* In$_{0.625}$Al$_{0.0625}$Ga$_{0.3125}$As–In$_{x}$Al$_{1-x}$As (x = 0.0625) heterointerface, pseudomorphic on InP(001): ML-HSE06 + SOC (remark: this method failed a lab check) hole barrier from the first layer into the second 0.4 eV
* monoclinic CdLa$_{8}$Mo$_{2}$ [C2/m], (10-1) slab: ML-RPBE adsorption energy of H by RPBE -0.7 eV
* cubic RhSbZr [F-43m]: ML-DFT-r2SCAN predicted band gap 1.3 eV
* a-Ti$_{0.8}$Mg$_{0.2}$O$_{1.54}$N$_{0.17}$ on top of GaN: ML-r2SCAN with hybrid band edges (remark: a learned potential made the glass; this method failed a lab check) electron barrier 0.5 eV
* GaAs$_{1-x}$P$_{x}$ (x = 0.0625)–In$_{x}$Al$_{1-x}$P (x = 0.6875) heterointerface, pseudomorphic on GaAs(110): ML-HSE06 + SOC (remark: this method failed a lab check) hole barrier from the first layer into the second 0.5 eV
* 1L SnO/Al(111) interface: ML-r2SCAN+rVV10 unrelaxed work of separation 0.5 J/m²
* Ga(010) on top of CaF$_{2}$(110): ML-r2SCAN+rVV10 (remark: this method failed a lab check) work of separation 0.4 J/m²
* tetragonal CCoRu$_{2}$Zr [P4/mmm], (100) slab: ML-DFT-PBEsol work function 4.4 eV
* monoclinic AgLa$_{4}$Te$_{3}$ [P2/c], (010) slab: ML-DFT-r2SCAN surface energy 0.6 J/m²
* orthorhombic Ga$_{2}$S$_{3}$ [Imm2], Mg-for-Ga substitution (Mg$_{\mathrm{Ga}}$), in the growth environment that most promotes this defect: ML-r2SCAN with HSE06 band edges (remark: further charges may be stable) formation energy with Fermi level in mid gap 0.4 eV
* orthorhombic Ba$_{3}$GeSe$_{4}$ [Pmn2$_{1}$]: ML-r2SCAN+rVV10 formation energy -1.8 eV per atom
* KCl(100) deposited on MgH$_{2}$(110): ML-r2SCAN+rVV10 (remark: this method failed a lab check) work of separation 0.3 J/m²